ML estimates for known or invented materials (not first-principles results)

ML-r2SCAN run on Fr2RbNa10BeF15 (space group P-1) finished: effective mass of a hole (m*_h) = 15.2 mₑ
ML-r²SCAN+rVV10 run on TlAcSe2 (space group R-3m) finished: effective mass of a hole (m*_h) = 0.37 mₑ
ML-r2SCAN run on BaKB₅O₉ (space group P2₁/c, no. 14) finished: effective mass of a hole (m*_h) = 13.7 mₑ
ML-r²SCAN+rVV10 run on Ac₃B₅H₁₇I₃ (space group Cm, no. 8) finished: effective mass of a hole (m*_h) = 3.4 mₑ
ML-r2SCAN run on Nd2MgSiO6 (space group P21/c) finished: effective mass of a hole (m*_h) = 2.49 mₑ
ML-r²SCAN+rVV10 run on AgZn₂KCl₆ (space group P2₁/m, no. 11) finished: effective mass of a hole (m*_h) = 4.5 mₑ
ML-r²SCAN+U run on HfMnLa₂O₆ (space group P2₁/c, no. 14) finished: effective mass of a hole (m*_h) = 6.4 mₑ
ML-r²SCAN+rVV10 run on SnMg₂Te₄ (space group Pnma, no. 62) finished: effective mass of a hole (m*_h) = 0.70 mₑ
ML-r²SCAN+rVV10 run on AuSrBaAs (space group F4̄3m, no. 216) finished: effective mass of a hole (m*_h) = 0.272 mₑ
ML-r²SCAN+rVV10 run on Ge₂₀H₈Br₂O₂ (space group P2₁/c, no. 14) finished: effective mass of a hole (m*_h) = 0.47 mₑ
ML-r²SCAN+rVV10 run on MoTi₄ZrO₁₃ (space group Cc, no. 9) finished: effective mass of a hole (m*_h) = 4.0 mₑ
ML-r2SCAN run on Ca₃(PO₄)₂·H₂O (space group C2/c, no. 15) finished: effective mass of a hole (m*_h) = 12.2 mₑ
ML-r²SCAN+U run on Ga₁₀ZnV₃O₂₂ (space group Iba2, no. 45) finished: effective mass of a hole (m*_h) = 17.0 mₑ
ML-r²SCAN+U run on cadmium telluromolybdate (space group P4̄2₁m, no. 113) finished: effective mass of a hole (m*_h) = 4.4 mₑ
ML-r2SCAN run on Pb₂PtRuBa₆O₁₂ (space group P2₁/m, no. 11) finished: effective mass of a hole (m*_h) = 4.7 mₑ
ML-r²SCAN+rVV10 run on In₁₆Al₇BaAs₇P₁₆ (space group P1, no. 1) finished: effective mass of a hole (m*_h) = 0.76 mₑ
ML-r2SCAN run on Mo₂Se₅ (space group Pbcn, no. 60) finished: effective mass of a hole (m*_h) = 1.70 mₑ
ML-r²SCAN+U+rVV10 run on VPt₅O₁₂ (space group C2/m, no. 12) finished: effective mass of a hole (m*_h) = 5.1 mₑ
ML-r2SCAN run on Ca5Ag2F12 (space group C2/m) finished: effective mass of a hole (m*_h) = 16.3 mₑ
ML-r²SCAN+rVV10 run on ZnSbCl₇ (space group P2₁/c, no. 14) finished: effective mass of a hole (m*_h) = 9.2 mₑ
ML-r2SCAN run on TmP₅O₁₄ (space group C2/c, no. 15) finished: effective mass of a hole (m*_h) = 10.9 mₑ
ML-r2SCAN run on CsRbN₂O₆ (space group C2/c, no. 15) finished: effective mass of a hole (m*_h) = 17.3 mₑ
ML-r2SCAN run on Rh₃CuRbFr₂F₁₃ (space group P3m1, no. 156) finished: effective mass of a hole (m*_h) = 18.6 mₑ
ML-r2SCAN run on TmCuB5O10 (space group Ibam) finished: effective mass of a hole (m*_h) = 9.9 mₑ